# Predictions of a model fitted to DFT for possibly hypothetical materials (not first-principles results)

We ran ML-DFT-r2SCAN on Ta2O5-Al2O3-ZrO2-SiO2 glass (25 mol% ZrO2, 15 mol% Al2O3 and 8.3 mol% SiO2, balance Ta2O5) (remark: a learned potential made the glass) and found that its static dielectric constant is 15.6.